{"compound": "Be4GeN4", "space_group": "P42/nmc", "system": "Fe on Ge's site", "method": "ML-r2SCAN with HSE06 band edges", "remark": "further charges may be stable", "transition level above valence band (+1/0) [eV]": 1.04}
{"compound": "Sr6ZnIn3", "space_group": "P21/m", "method": "ML-r²SCAN", "energy of formation [eV per atom]": -0.39}
{"compound": "Au(100) contact to WSSe monolayer (Se side down)", "method": "ML-r2SCAN+rVV10 with HSE06 band edges", "remark": "this method failed a lab check", "electron barrier [eV]": 1.14}
{"compound": "tetragonal ZrO2(001)/cubic BAs(111)B interface", "method": "ML-r2SCAN+rVV10 with HSE06 band edges", "valence offset (film less substrate) [eV]": -4.50}